Estimated by a model fitted to DFT

## NbAu<sub>2</sub>(11-20)/ZnSiAs<sub>2</sub>(110) interface
estimated r2SCAN+rVV10 results
remark: this method failed a lab check: work of separation
work of separation: 1.99 J/m²

## R-3m TlErS2(0001) on F-43m BAs(111)A
estimated r2SCAN+rVV10 results
work of separation: 0.32 J/m²

## Pt<sub>3</sub>Te<sub>4</sub>(0001)/TaTe<sub>4</sub>(100) interface
estimated r2SCAN+rVV10 results
work of separation: 0.36 J/m²

## Hf<sub>2</sub>Te(100)/Nb<sub>5</sub>N<sub>6</sub>(10-10) interface
estimated r2SCAN+rVV10 results
work of separation: 2.46 J/m²

## tetragonal YSi<sub>2</sub>(103)/TiSb<sub>2</sub>(110) interface
estimated r2SCAN+rVV10 results
work of separation: 1.64 J/m²

## Fm-3m Ca(100) on C2/m CuAl(10-1)
estimated r2SCAN+rVV10 results
work of separation: 2.2 J/m²

## Ca<sub>4</sub>Sb<sub>2</sub>O(001)/MgWO<sub>4</sub>(11-1) interface
estimated r2SCAN+rVV10 results
work of separation: 0.62 J/m²

## SbI<sub>3</sub>(01-12)/CuInSe<sub>2</sub>(101) interface
estimated r2SCAN+rVV10 results
work of separation: 0.33 J/m²